Task: estimate the ML-HSE06 result for Li5V2Ge2Mo3As3Se5 (Cc).
Answer: estimated band gap 0.90 eV

Q: What does ML-PBE0 give for cubic O12 Sc5 Y3 (Ia-3d)?
A: The estimated band gap is 6.26 eV.

Task: estimate the ML-GW (G₀W₀@r2SCAN) result for triclinic Cd1 Se1 Te5 Zn2 (P-1).
Answer: estimated band gap 1.36 eV

Task: estimate the ML-HSE06 result for orthorhombic Ge8 Re6 S1 Se10 Te9 (Pna21).
Answer: estimated band gap 1.13 eV

Q: What does ML-HSE06 give for rhombohedral Au4 Eu1 Sb2 (R-3m)?
A: The estimated band gap is 0.00 eV.

Q: What does ML-HSE06 give for trigonal At1 Bi1 Ni1 O6 (P-31c)?
A: The estimated band gap is 1.21 eV.

Task: estimate the ML-HSE06 result for tetragonal As10 Be3 Hg2 Si5 (I-4).
Answer: estimated band gap 1.72 eV

Task: estimate the ML-DD-r2SCANH with spin-orbit coupling result for orthorhombic Ac1 O6 Pa1 Th1 (Imm2).
Answer: estimated band gap 5.32 eV

Task: estimate the ML-HSE06 result for Li3Sn2NpSe6 (Pbca).
Answer: estimated band gap 0.48 eV

Task: estimate the ML-HSE06 result for monoclinic Ba3 Pd4 Sb4 (C2/m).
Answer: estimated band gap 0.00 eV

Task: estimate the ML-HSE06 result for orthorhombic Ag2 I3 Rb1 (Cmcm).
Answer: estimated band gap 3.27 eV

Q: What does ML-HSE06 give for triclinic Ag2 Pb5 Pd1 S7 (P1)?
A: The estimated band gap is 1.10 eV.

Q: What does ML-DD-r2SCANH with spin-orbit coupling give for monoclinic Co1 P7 Ru1 Si1 (Pc)?
A: The estimated band gap is 0.98 eV.

Task: estimate the ML-HSE06 result for Sr2LaMgP3 (P63/mmc).
Answer: estimated band gap 1.24 eV

Q: What does ML-HSE06 give for monoclinic F4 H4 O2 Sn6 (P21/c)?
A: The estimated band gap is 2.73 eV.

Task: estimate the ML-HSE06 result for monoclinic Li4 P4 Th1 (C2/m).
Answer: estimated band gap 0.49 eV